Machine-learning estimates for possibly hypothetical materials (not first-principles results)

Calculations on amorphous 65Ta2O5·25Ga2O3·10Bi2O3 with ML-r2SCAN+rVV10 (remark: a learned potential made the glass) yield a formation energy per atom (E_form) of -2.70 eV per atom.
With ML-DFT (r2SCAN), we obtain for C5 Nb5 W2 in P4/nmm a K_0 of 305 GPa.
Calculations on Vac_Ir in Ir1 Na3 O3 in I-43m with ML-r2SCAN with HSE06 band edges (remark: further charges may be stable) yield a donor level (+/0) above E_v of 0.62 eV.
With ML-DFT (r2SCAN), we obtain for Sc5CuO4 in P4/mmm an intraband plasma frequency of 4.05 eV.
Calculations on the (001) facet of Mo1 N2 Ta4 U1 in P4/nmm with ML-DFT (r2SCAN) yield an adsorption energy E_ads of O at the r2SCAN level of -1.30 eV.
With ML-r2SCAN+rVV10 with HSE06 band edges, we obtain for monolayer SnS2 on VN(100) (remark: this method failed a lab check) a Φ_Bn of 0.14 eV.
Calculations on Ba1 Hg6 O28 Sr3 Ti8 in R-3 with ML-r2SCANh yield a heat of formation of -2.41 eV per atom.
With ML-r2SCAN+rVV10 with HSE06 band edges, we obtain for ML TiS3 on an Al(110) electrode (remark: this method failed a lab check) a Φ_Bn of 0.12 eV.
Calculations on Ca1 Hf4 N6 in C2/m with ML-DFT (r2SCAN) yield a direction-averaged coefficient of linear thermal expansion (CLTE) at 300 K of 7.4 ×10⁻⁶ K⁻¹.
With ML-DFT (r2SCAN), we obtain for a-HfSiO4 with a La3Al overlayer (remark: a learned potential made the glass) a W_sep (unrelaxed) of 2.64 J/m².
Calculations on the (11-3) surface of AgSbSe in C2/m with ML-RPBE yield a DFT-RPBE adsorption energy E_ads of N of 1.90 eV.
Calculations on Rh(111) on ThO2(111) (fluorite structure) with ML-r2SCAN+rVV10 with HSE06 band edges yield a Φ_Bn of 2.88 eV.
Calculations on amorphous Si0.71Sr0.12Ti0.11Al0.06O1.278N0.382 with ML-DFT (r2SCAN) (remark: a learned potential made the glass) yield a formation energy per atom (ΔE_f) of -2.53 eV per atom.
With ML-r2SCAN+rVV10, we obtain for I4/mmm Ba2SnO4(001) on P31c Si3N4(10-10), fit 2 (remark: this method failed a lab check) an ideal work of separation of 2.02 J/m².
Calculations on MnZr4S8 in F-43m with ML-DFT (r2SCAN) yield an intraband plasma frequency of 2.18 eV.
Calculations on the (010) facet of Al1 Cu6 in P2_1/m with ML-RPBE yield a DFT-RPBE adsorption energy E_ads of H of -0.15 eV.